Machine-learned estimates follow: all values approximate what the named method would give, and none is a calculation or measurement. Some random noise has been added.

With estimated r2SCAN, the interface segregation energy (lowest-energy interface site minus semiconductor bulk site) for the RhSi/Si(100) interface with germanium at a site normally held by Si (remark: an idealized interface) is -0.1 eV.
Note on an interface between RuO2 and Si(110) containing the fluorine interstitial (remark: an idealized interface): segregation energy (minimum dopant energy over interface sites minus its energy within the semiconductor) with estimated r2SCAN is about -1.82 eV.
Note that the estimated r2SCAN dopant segregation energy (positive if the dopant prefers the semiconductor interior to every interface site) for PdGe on Si(111) with one copper atom in an interstitial position at the interface (remark: an idealized interface) is about -1.8 eV.
This section concerns the Ti2In5 (relaxed from COD 7222709)/Si(100) interface with one gallium atom in place of a host Si atom (remark: an idealized interface), whose best-site segregation energy (interface minus semiconductor interior) in estimated r2SCAN is -0.80 eV.
